At the ML-r2SCAN+rVV10 with HSE06 band edges level, I41/amd ScPO4(110) on Fd-3m Si(110) shows a valence offset (film less substrate) of -4.57 eV.